Rough figures, taken from calculations and perturbed at random.

We consider indium sitting on aluminum or gallium sites where the Al<sub>0.5</sub>Ga<sub>0.5</sub>As layer meets the underlying GaAs(001) (1.56×10¹⁴/cm²), for which the approximate r²SCAN energy of segregation to the interface from within Al<sub>0.5</sub>Ga<sub>0.5</sub>As is 0.0 eV.
In approximate r²SCAN, the energy of segregation to the interface from within Si<sub>0.75</sub>Ge<sub>0.25</sub> associated with an interfacial B_Ge or B_Si defect in the Si<sub>0.75</sub>Ge<sub>0.25</sub>/Si(110) heterostructure (1.19×10¹⁴/cm²) (remark: the alloy is an ordered stand-in) is about 0.0 eV.
Property: energy of segregation to the interface from within GaSb; system: substitutional N on the Sb site at the InAs/GaSb(001) interface (1.33×10¹⁴/cm²); approximate HSE value: -0.29 eV.
For the energy of segregation to the interface from within Al<sub>0.5</sub>Ga<sub>0.5</sub>As for substitutional S on the As site at the Al<sub>0.5</sub>Ga<sub>0.5</sub>As/GaAs(001) interface (0.78×10¹⁴/cm²), the approximate r²SCAN value is about 0.1 eV.
Note that the approximate HSE energy of segregation to the interface from within GaN for interstitial Cl at the Al<sub>0.25</sub>Ga<sub>0.75</sub>N/GaN(0001) interface (2.85×10¹⁴/cm²) (remark: a nearly equal site gives another shift) is -0.10 eV.
Note on Te in place of Ge or Si at the interface of Si on Si0.75Ge0.25(001) (1.66×10¹⁴ per cm²) (remark: the alloy is an ordered stand-in): segregation energy from bulk Si with approximate r²SCAN is about 0.0 eV.
For the Cl interstitial at the interface between Ge and the Si(111) substrate (1.95×10¹⁴/cm²) (remark: another sort of site lies lower), the approximate r²SCAN segregation energy from bulk Ge is 0.02 eV.
